ML estimates for materials that may not exist (not first-principles results):

When a neutral Se vacancy defect in Cu2SeSnS4 (I-42m) (Se-rich limit) is calculated with ML-r²SCAN, the defect formation energy is 1.0 eV.
When a neutral Ti vacancy defect in TiPd9Te2 (P4/mmm) (Ti-rich limit) is calculated with ML-r²SCAN, the defect formation energy is 2.7 eV.
When a neutral Mo vacancy defect in Mo2SnSb3 (P1) (Mo-rich limit) is calculated with ML-r²SCAN, the defect formation energy is 1.5 eV.
We ran ML-r²SCAN+rVV10 on a neutral O vacancy defect in BaBeO2 (I-42d) (O-rich limit) and found that its defect formation energy is 6.7 eV.